ML-r²SCAN gives neutral V_Ru in CrRuIr4 intermetallic in C2/m (Ru-rich conditions) an energy of formation of 2.32 eV.
ML-r2SCAN+rVV10 gives neutral V_Se in Na2CdSiSe4 in Pmn2_1 (Se-rich conditions) an energy of formation of 2.49 eV.
ML-r²SCAN predicts that a neutral Ba vacancy in BaZnP2O7 in P-1 (Ba-rich) has an energy of formation of 12.03 eV.
ML-r²SCAN gives neutral V_S in bismuth indium sulfide BiInS3 in Pna2_1 (S-rich conditions) an energy of formation of 1.99 eV.
ML-r2SCAN+rVV10 predicts that a neutral Ag vacancy in Sc3Ag5B2Se9S in I-42d (Ag-rich) has an energy of formation of 0.26 eV.
ML-r²SCAN predicts that a neutral Zr vacancy in Ca2Pd7ZrP3 in I-4m2 (Zr-rich) has an energy of formation of 3.69 eV.
ML-r²SCAN gives neutral V_Ti in cobalt titanium silicide Co2TiSi in P6_3/mmc (Ti-rich conditions) an energy of formation of 3.44 eV.
ML-r²SCAN gives neutral V_Cu in copper cobalt selenide CuCo2Se3 in R3m (Cu-rich conditions) an energy of formation of 0.26 eV.
ML-r2SCAN+rVV10 predicts that a neutral Ba vacancy in Ba2Si in Pnma (Ba-rich) has an energy of formation of 2.04 eV.
ML-r2SCAN+rVV10 predicts that neutral V_Sb in chalcopyrite-ordered GaSb0.5As0.5 (Sb-rich conditions) has an energy of formation of 3.42 eV.
ML-r²SCAN predicts that neutral V_O in BaGeMoO6 in P312 (O-rich conditions) has an energy of formation of 3.28 eV.
ML-r²SCAN gives neutral V_O in lithium rhenium oxide Li3ReO4 in P2/c (O-rich conditions) an energy of formation of 4.47 eV.